Learned estimates of DFT results for known or invented materials (not simulated directly).

Calculations on a film of BaSnO3(110) on Ba2TiO4(001), coincidence cell 2 with ML-r2SCAN+rVV10 (remark: this method failed a lab check) yield a W_sep of 1.13 J/m2.
Calculations on a film of hexagonal CdSe(0001)A on Pd3Te2(010) with ML-r2SCAN+rVV10 (remark: this method failed a lab check) yield a W_sep of 1.01 J/m2.
With ML-r2SCAN+rVV10, we obtain for I41/amd Sn(101) on P63/mmc Ti3Al(0001) (remark: this method failed a lab check) a W_sep of 2.70 J/m2.
Calculations on a film of ZrPtGe(001) on cubic CdS(110) with ML-r2SCAN+rVV10 (remark: this method failed a lab check) yield a W_sep of 1.55 J/m2.
With ML-r2SCAN+rVV10, we obtain for a film of Cu6Sn5(001) on KBr(110), coincidence cell 3 (remark: this method failed a lab check) a W_sep of 0.40 J/m2.
With ML-r2SCAN+rVV10, we obtain for a film of InTe(100) on cubic CdS(110) (remark: this method failed a lab check) a W_sep of 0.47 J/m2.
With ML-r2SCAN+rVV10, we obtain for a film of CaS(100) on SiC(110) [F-43m] (remark: this method failed a lab check) a W_sep of 0.88 J/m2.
With ML-r2SCAN+rVV10, we obtain for a film of TaB2(10-11) on Pt5Se4(001) (remark: this method failed a lab check) a W_sep of 1.54 J/m2.